These calculated values have been blurred a little, so none is exact

* monoclinic HfO2 (space group P21/c), S on O's site next to a vacancy of O: approximate DFT-HSE06 (remark: S_O–v_O(+8) is lower with its parts further apart; S_O–v_O(+8) has rearranged away from the named sites; S_O–v_O(+8) may not be converged; S_O–v_O(+6) is lower with its parts further apart; S_O–v_O(+6) has rearranged away from the named sites; S_O–v_O(+6) may not be converged; the host may rearrange around S_O–v_O(+6); the host may rearrange around S_O–v_O(+8); a level of S_O–v_O may be missing) (8+/6+) charge transition level above the VBM 0.64 eV
* HfSiO4 (space group I41/amd), F on O's site next to N on O's site: approximate DFT-HSE06 (3+/2+) charge transition level above the VBM 1.39 eV
* BN (space group F-43m), C on N's site next to C on N's site: approximate DFT-HSE06 (0/-) charge transition level above the VBM 1.79 eV
* 4H-carborundum, defect pair of substitutional Cl on the C site and substitutional Sc on the Si site: approximate DFT-HSE06 (+/0) charge transition level above the VBM 2.8 eV
* α-aluminum(III) oxide (space group R$\bar{3}$c, no. 167), defect pair of substitutional Hf on the Al site and substitutional Zr on the Al site: approximate DFT-HSE06 (+/0) charge transition level above the VBM 5.65 eV
* gallium mononitride, defect pair of substitutional O on the N site and a N-site vacancy: approximate DFT-HSE06 (4+/2+) charge transition level above the VBM 0.18 eV
* cubic diamond (carbon), defect pair of a substitutional Mg atom and a substitutional O atom: approximate DFT-HSE06 (0/-) charge transition level above the VBM 2.05 eV
* HfZrO4 (space group Pc), F on O's site next to Sr on Hf's site, an ordered alloy: approximate DFT-HSE06 (remark: the host may rearrange around F_O–Sr_Hf(+1)) (+/-) charge transition level above the VBM 1.22 eV
* zinc-blende GaAs (space group F-43m), Cu on Ga's site next to Ga on As's site: approximate DFT-HSE06 (remark: Cu_Ga–Ga_As(+2) can rearrange into a lower defect; Cu_Ga–Ga_As can rearrange into a lower defect) (2+/0) charge transition level above the VBM 0.94 eV
* elemental silicon, defect pair of a substitutional Au atom and a substitutional Te atom: approximate DFT-HSE06 (+/0) charge transition level above the VBM 1.08 eV